Approximate values: calculated results with some random noise added.

For the three-dimensional migration energy for diffusion of the N_O-V_O complex in bixbyite yttrium oxide (1+ charge state), the approximate HSE value is about 1.83 eV.
For ruthenium diffusing interstitially in corundum alumina (2+ charge state) (remark: At the highest saddle the closed shell isn't the lowest electronic state), we find the approximate r²SCAN migration barrier along [0 0 1] to be about 4.72 eV.
The entry for diffusion of the N_P-V_P complex in gallium phosphide (1- charge state) records the approximate r²SCAN three-dimensional migration energy as 2.6 eV.
Density functional theory with approximate HSE puts the energy barrier for migration within the (0 0 1) plane for antimony diffusing interstitially in aluminum nitride (1- charge state) (remark: r2SCAN's barrier changed by +0.52 eV from the smaller supercell to the larger, so it may not be converged in the cell's size) at 1.9 eV.
Note that the approximate HSE migration barrier along [0 0 1] for iron diffusing interstitially in zircon-type ZrSiO4 (3+ charge state, unpaired electrons: 5) is 0.29 eV.
Note that the approximate r²SCAN three-dimensional migration energy for diffusion of the Mg_Ga-V_Ga complex in gallium arsenide (4- charge state) (remark: The guest and the vacancy have formal charges of one sign, so they may repel, and be kept together only by the definition; In r2SCAN a form with the empty site further from the guest, or the host further rearranged, lies up to 0.2 eV below the lowest compact form; The r2SCAN search in 216 sites also met a path whose top is at only about 1.8 eV) is about 2.74 eV.
The energy barrier for migration within the (0 0 1) plane for chromium diffusing interstitially in rhombohedral yttrium oxyfluoride (3+ charge state, unpaired electrons: 3) (remark: r2SCAN's barrier changed by +0.56 eV from the smaller supercell to the larger, so it may not be converged in the cell's size; In r2SCAN the search met a form with two or more host atoms on other elements' sites, 2.6 eV under the path's top), according to approximate r²SCAN, is 2.53 eV.
At the approximate r²SCAN level, the migration barrier at least along [0 0 1] for arsenic diffusing interstitially in α-quartz germanium dioxide (1- charge state) is about 1.7 eV.
If approximate HSE is used for cobalt diffusing interstitially in diamond-cubic carbon (neutral charge state, unpaired electrons: 1), the resulting three-dimensional migration energy is 0.42 eV.
As for P migration by the interstitial mechanism in YF3 (Pnma, orthorhombic, charge -1), the migration barrier along [0 1 0] with approximate HSE comes out at 1.13 eV.
Q: What is the approximate r²SCAN energy barrier for migration within the (0 0 1) plane for F migration by the interstitial mechanism in La2O3 (P-3m1, hexagonal, charge -1)? A: 1.11 eV.
Next is hafnium diffusing interstitially in hexagonal lanthanum oxide (4+ charge state), where approximate HSE puts the energy barrier for migration within the (0 0 1) plane at about 1.37 eV.
The approximate r²SCAN value of the three-dimensional migration energy for Mg migration by the vacancy mechanism in Ni (Fm-3m, fcc, on Ni's site, paired with a vacancy of Ni) is 1.28 eV.
In approximate r²SCAN, the three-dimensional migration energy associated with calcium diffusing interstitially in corundum alumina (2+ charge state) is 3.20 eV.
Checked the approximate r²SCAN three-dimensional migration energy for iron diffusing interstitially in rhombohedral lanthanum aluminate (neutral charge state) (remark: At the highest saddle the closed shell isn't the lowest electronic state; If the spin changes on the way, to 2 unpaired electrons, the barrier in r2SCAN could be as low as 1.96 eV; If the spin changes on the way, to 2 unpaired electrons, the barrier in HSE06 could be as low as 1.80 eV) and got 2.15 eV.
